Predictions of a model fitted to DFT for real and hypothetical materials:

- a-HfSiO₄ with a crystalline NbCdC₂ metal gate: ML-r²SCAN (remark: a learned potential made the glass) unrelaxed work of adhesion 1.17 J/m²
- IrMn on amorphous HfO2: ML-r²SCAN (remark: a learned potential made the glass) unrelaxed work of adhesion 2.36 J/m²
- a-Al₂O₃ with a crystalline Ni₃W metal gate: ML-r²SCAN (remark: a learned potential made the glass) unrelaxed work of adhesion 2.03 J/m²
- a-ZrO₂ with a TaTc metal gate, with 4.5 interfacial O atoms per nm²: ML-r²SCAN (remark: a learned potential made the glass) unrelaxed work of adhesion 3.49 J/m²
- a-SiO₂ with a crystalline Hf₃NbC₄ metal gate: ML-r²SCAN (remark: a learned potential made the glass) unrelaxed work of adhesion 0.99 J/m²
- a-HfO₂ with a FeRu metal gate, with 7 interfacial O atoms per nm²: ML-r²SCAN (remark: a learned potential made the glass) unrelaxed work of adhesion 2.21 J/m²
- a-ZrO₂ with a Nb₃Ni metal gate: ML-r²SCAN (remark: a learned potential made the glass) unrelaxed work of adhesion 3.26 J/m²
- a-Al₂O₃ with a crystalline ZnCu metal gate, with 2 interfacial O atoms per nm²: ML-r²SCAN (remark: a learned potential made the glass) unrelaxed work of adhesion 1.86 J/m²
- largely disordered TaMn on amorphous ZrO2: ML-r²SCAN (remark: a learned potential made the glass) unrelaxed work of adhesion 3.93 J/m²
- a-Al₂O₃ with a CaRu metal gate: ML-r²SCAN (remark: a learned potential made the glass) unrelaxed work of adhesion 2.15 J/m²
- a-HfO₂ with a Zr₃Bi metal gate: ML-r²SCAN (remark: a learned potential made the glass) unrelaxed work of adhesion 2.19 J/m²
- a-SiO₂ with a BaTa metal gate: ML-r²SCAN (remark: a learned potential made the glass) unrelaxed work of adhesion 2.51 J/m²
- a-Al₂O₃ with a largely disordered Zr₃Pt metal gate: ML-r²SCAN (remark: a learned potential made the glass) unrelaxed work of adhesion 3.88 J/m²
- a-HfSiO₄ with a MgRe metal gate: ML-r²SCAN (remark: a learned potential made the glass) unrelaxed work of adhesion 1.53 J/m²
- crystalline SbPt on amorphous ZrO2: ML-r²SCAN (remark: a learned potential made the glass) unrelaxed work of adhesion 0.34 J/m²
- BiMo on amorphous HfO2: ML-r²SCAN (remark: a learned potential made the glass) unrelaxed work of adhesion 0.22 J/m²
- a-ZrO₂ with an AuZn metal gate: ML-r²SCAN (remark: a learned potential made the glass) unrelaxed work of adhesion 1.02 J/m²
- Ba3V on amorphous HfO2: ML-r²SCAN (remark: a learned potential made the glass) unrelaxed work of adhesion 2.58 J/m²
- a-Al₂O₃ with a crystalline Ni₃Mo metal gate: ML-r²SCAN (remark: a learned potential made the glass) unrelaxed work of adhesion 1.93 J/m²
- crystalline Cr3Hf on amorphous Al2O3 with 4.5 O/nm² between them: ML-r²SCAN (remark: a learned potential made the glass) unrelaxed work of adhesion 2.87 J/m²
- a-ZrO₂ with a crystalline Hf₃MoRu₄ metal gate: ML-r²SCAN (remark: a learned potential made the glass) unrelaxed work of adhesion 3.73 J/m²
- a-HfO₂ with a crystalline HfWC₂ metal gate, with 2 interfacial O atoms per nm²: ML-r²SCAN (remark: a learned potential made the glass) unrelaxed work of adhesion 3.77 J/m²
- a-ZrO₂ with a Pt₃Tc metal gate: ML-r²SCAN (remark: a learned potential made the glass) unrelaxed work of adhesion 1.99 J/m²
- crystalline CuIr on amorphous Al2O3: ML-r²SCAN (remark: a learned potential made the glass) unrelaxed work of adhesion 1.21 J/m²